A fitted model's guesses for known or invented materials (not simulated directly)

La8Cl7O8F (space group P1) / ML-r²SCAN + SOC / energy separation of the spin-split conduction bands 0.1 meV
MgNi2(AsO4)2 (space group P2_1/c) / ML-r²SCAN + SOC / energy separation of the spin-split conduction bands 0.0 meV
Cs4Lu3BiO8 (space group P-6) / ML-r²SCAN + SOC / energy separation of the spin-split conduction bands 14.0 meV
KAuBrCl2 (space group C2/m) / ML-r²SCAN + SOC / energy separation of the spin-split conduction bands 0.0 meV
Cs3Rh(AsO4)2 (space group P-3m1) / ML-r²SCAN + SOC / energy separation of the spin-split conduction bands 0.0 meV
Li3BiO3 (space group P-4m2) / ML-r²SCAN + SOC / energy separation of the spin-split conduction bands 10.9 meV
Ga2SnO4 (space group Cccm) / ML-r²SCAN + SOC / energy separation of the spin-split conduction bands 0.0 meV
ThO2 (space group P4_2/mnm) / ML-r²SCAN + SOC / energy separation of the spin-split conduction bands 0.0 meV
Sc3Cr4SiAgSe10S3 (space group P-1) / ML-r²SCAN + SOC / energy separation of the spin-split conduction bands 0.0 meV
RbMgHF2 (space group P2_1) / ML-r²SCAN + SOC / energy separation of the spin-split conduction bands 0.0 meV
LiCa2GaO4 (space group I-4) / ML-r²SCAN + SOC / energy separation of the spin-split conduction bands 0.0 meV
Ba3Ti3In2GeO13 (space group P212121) / ML-r²SCAN + SOC / energy separation of the spin-split conduction bands 0.1 meV
C13H12ClBr3O3 (space group Cc) / ML-r²SCAN + SOC / energy separation of the spin-split conduction bands 0.2 meV
RbCO (space group I4/mmm) / ML-r²SCAN + SOC / energy separation of the spin-split conduction bands 0.0 meV
CsGaSe2 (space group I-4m2) / ML-r²SCAN + SOC / energy separation of the spin-split conduction bands 0.0 meV
Cs3AlP2 (space group Ibam) / ML-r²SCAN + SOC / energy separation of the spin-split conduction bands 0.0 meV